# Neural-network predictions for known or invented materials (not first-principles results)

Q: What does ML-r²SCAN+rVV10 give for the (21-37) surface of B2AsTe (space group R-3m)?
A: The surface energy is 0.5 J/m².

Task: estimate the ML-DFT-r2SCAN result for a (11-21)-oriented surface of CaMgInSiSb (space group P3m1).
Answer: surface energy 0.7 J/m²

Task: estimate the ML-DFT-r2SCAN result for the (001) surface of La2Cr2Si2C (space group C2/m).
Answer: surface energy 1.1 J/m²

Q: What does ML-r²SCAN+rVV10 give for a (001)-oriented surface of Na2Ag2ThS4 (space group C2/m)?
A: The surface energy is 0.4 J/m².

Task: estimate the ML-DFT-r2SCAN result for a (101)-oriented surface of ReCoB4 (space group Pmma).
Answer: surface energy 2.9 J/m²

Q: What does ML-DFT-r2SCAN give for a (0001)-oriented surface of LiInHfBr6 (space group P-31c)?
A: The surface energy is 0.0 J/m².

Q: What does ML-DFT-r2SCAN give for a (001)-oriented surface of Co4PdPt4 (space group I4/mmm)?
A: The surface energy is 1.8 J/m².

Task: estimate the ML-DFT-PBEsol result for a (321)-oriented surface of AgPd3O4 (space group Pm-3n).
Answer: surface energy 1.3 J/m²

Q: What does ML-DFT-r2SCAN give for a (11-21)-oriented surface of BaAu2 (space group P6/mmm)?
A: The surface energy is 0.6 J/m².

Task: estimate the ML-DFT-r2SCAN result for a (001)-oriented surface of Ca2SiAsTe2 (space group P-4m2).
Answer: surface energy 0.2 J/m²

Task: estimate the ML-DFT-r2SCAN result for the (10-17) surface of In6Ge9Ir4Rh6Se6S9 (space group R-3).
Answer: surface energy 1.0 J/m²

Q: What does ML-r²SCAN+rVV10 give for the (311) surface of KCs2P (space group Fm-3m)?
A: The surface energy is 0.3 J/m².

Task: estimate the ML-DFT-r2SCAN result for the (100) surface of CaTc2O8 (space group I-4).
Answer: surface energy 0.2 J/m²

Task: estimate the ML-r²SCAN+rVV10 result for a (10-1)-oriented surface of Ba2TiTe4 (space group P2_1/m).
Answer: surface energy 0.3 J/m²

Q: What does ML-r²SCAN+rVV10 give for a (211)-oriented surface of CdSe (space group Pa-3)?
A: The surface energy is 0.5 J/m².

Task: estimate the ML-r²SCAN+rVV10 result for a (010)-oriented surface of Bi2B3Cl3 (space group P1).
Answer: surface energy 0.2 J/m²

Task: estimate the ML-DFT-PBEsol result for a (01-15)-oriented surface of SrCaPt2 (space group R-3m).
Answer: surface energy 0.8 J/m²

Q: What does ML-DFT-r2SCAN give for a (131)-oriented surface of Y3SnSe2 (space group C2/c)?
A: The surface energy is 0.6 J/m².

Task: estimate the ML-DFT-r2SCAN result for a (100)-oriented surface of ScPt3Al (space group Cmmm).
Answer: surface energy 1.7 J/m²

Task: estimate the ML-r²SCAN+rVV10 result for a (010)-oriented surface of CaY2HfSe6 (space group Cmcm).
Answer: surface energy 0.5 J/m²

Q: What does ML-DFT-r2SCAN give for a (311)-oriented surface of Hf(BH4)4 (space group P-43m)?
A: The surface energy is 0.0 J/m².

Task: estimate the ML-DFT-r2SCAN result for a (211)-oriented surface of Rh3Zn2P (space group P4_132).
Answer: surface energy 1.6 J/m²

Task: estimate the ML-r²SCAN+rVV10 result for the (10-14) surface of CsK2Au3Sb2 (space group R-3m).
Answer: surface energy 0.4 J/m²

Q: What does ML-DFT-r2SCAN give for a (321)-oriented surface of WRh3Ge4 (space group Im-3m)?
A: The surface energy is 0.9 J/m².